- Nb2Ga2Ag3Ge3 (P3, No. 143): ML-r²SCAN+rVV10 shear elastic modulus 44.9 GPa
- NbGaTeAs2O9 (C2/c, No. 15): ML-r²SCAN shear elastic modulus 39.6 GPa
- NaCs5Ba3Fe3Al3As8P (Pmmn, No. 59): ML-GGA-PBEsol shear elastic modulus 16.3 GPa
- Dy2CdS4 (P1, No. 1): ML-GGA-PBEsol shear elastic modulus 28.2 GPa